{"formula": "monoclinic La2Si2O7(001)/monoclinic BiVO4(11-1) stack", "xc": "ML-r2SCAN+rVV10", "remark": "this method failed a lab check", "interface separation energy [J/m^2]": 1.04}
{"formula": "Fm-3m Co2FeAl(110) on P63/mmc Os(10-11)", "xc": "ML-r2SCAN+rVV10", "remark": "this method failed a lab check", "interface separation energy [J/m^2]": 5.67}
{"formula": "tetragonal InBi(102)/β-In2S3(001) stack", "xc": "ML-r2SCAN+rVV10", "remark": "this method failed a lab check", "interface separation energy [J/m^2]": 0.48}
{"formula": "hexagonal AuSn(10-10)/orthorhombic Sr2PdO3(001) stack", "xc": "ML-r2SCAN+rVV10", "remark": "this method failed a lab check", "interface separation energy [J/m^2]": 0.75}
{"formula": "P21/m Pt6Si5(001) on Pn-3m Ag2O(100)", "xc": "ML-r2SCAN+rVV10", "remark": "this method failed a lab check", "interface separation energy [J/m^2]": 3.49}
{"formula": "Fm-3m NaI(100) on F-43m InAs(110)", "xc": "ML-r2SCAN+rVV10", "remark": "this method failed a lab check", "interface separation energy [J/m^2]": 0.27}
{"formula": "rutile IrO2(100)/β-BaB2O4(11-20) stack", "xc": "ML-r2SCAN+rVV10", "remark": "this method failed a lab check", "interface separation energy [J/m^2]": 1.16}
{"formula": "hexagonal Sc2O2S(0001)/tetragonal Ga2AsP(100) [zincblende (110)] stack", "xc": "ML-r2SCAN+rVV10", "remark": "this method failed a lab check", "interface separation energy [J/m^2]": 0.47}
{"formula": "rhombohedral Bi(01-12)/tetragonal Mo5Si3(110) stack", "xc": "ML-r2SCAN+rVV10", "remark": "this method failed a lab check", "interface separation energy [J/m^2]": 2.04}
{"formula": "cubic Ir(111)/monoclinic TaON(100) stack, lattice match 2", "xc": "ML-r2SCAN+rVV10", "remark": "this method failed a lab check", "interface separation energy [J/m^2]": 1.95}
{"formula": "cubic K2SiF6(111)/cubic SrTiO3(110) stack, lattice match 2", "xc": "ML-r2SCAN+rVV10", "remark": "this method failed a lab check", "interface separation energy [J/m^2]": 0.34}
{"formula": "cubic FeCo(110)/trigonal CaMg2N2(10-11) stack", "xc": "ML-r2SCAN+rVV10", "remark": "this method failed a lab check", "interface separation energy [J/m^2]": 1.37}
{"formula": "orthorhombic SrBi2Ta2O9(100)/cubic SrTiO3(100) stack, lattice match 2", "xc": "ML-r2SCAN+rVV10", "remark": "this method failed a lab check", "interface separation energy [J/m^2]": 1.78}
{"formula": "rutile RuO2(101)/rhombohedral Ge4As2Te7(0001) stack", "xc": "ML-r2SCAN+rVV10", "remark": "this method failed a lab check", "interface separation energy [J/m^2]": 0.52}
{"formula": "cubic NaCl(100)/orthorhombic BaAg2(011) stack", "xc": "ML-r2SCAN+rVV10", "remark": "this method failed a lab check", "interface separation energy [J/m^2]": 0.42}
{"formula": "α-Pt2Si(101)/orthorhombic Cd2GeAs4(001) stack", "xc": "ML-r2SCAN+rVV10", "remark": "this method failed a lab check", "interface separation energy [J/m^2]": 1.44}
{"formula": "CsCl-type TmTl(110)/zircon-type ZrSiO4(100) stack", "xc": "ML-r2SCAN+rVV10", "remark": "this method failed a lab check", "interface separation energy [J/m^2]": 1.61}
{"formula": "Pm-3m KTaO3(100) on F-43m ZnS(110)", "xc": "ML-r2SCAN+rVV10", "remark": "this method failed a lab check", "interface separation energy [J/m^2]": 0.63}
{"formula": "tetragonal SnO2(100)/cubic GaSb(100) stack, lattice match 2", "xc": "ML-r2SCAN+rVV10", "remark": "this method failed a lab check", "interface separation energy [J/m^2]": 1.22}
{"formula": "orthorhombic SiS2(010)/hexagonal PbI2(0001) [4H polytype] stack", "xc": "ML-r2SCAN+rVV10", "remark": "this method failed a lab check", "interface separation energy [J/m^2]": 0.14}
{"formula": "orthorhombic Ag2SO4(011)/cubic ZnS(110) stack", "xc": "ML-r2SCAN+rVV10", "remark": "this method failed a lab check", "interface separation energy [J/m^2]": 0.85}
{"formula": "rutile IrO2(100)/tetragonal Zr2Ni(101) stack", "xc": "ML-r2SCAN+rVV10", "remark": "this method failed a lab check", "interface separation energy [J/m^2]": 6.21}
{"formula": "trigonal Ge2Sb2Te5(0001)/hexagonal CaAgAs(10-10) stack", "xc": "ML-r2SCAN+rVV10", "remark": "this method failed a lab check", "interface separation energy [J/m^2]": 0.76}
{"formula": "monoclinic In6S7(001)/anti-Ruddlesden-Popper Ca4P2O(001) stack, lattice match 2", "xc": "ML-r2SCAN+rVV10", "remark": "this method failed a lab check", "interface separation energy [J/m^2]": 0.83}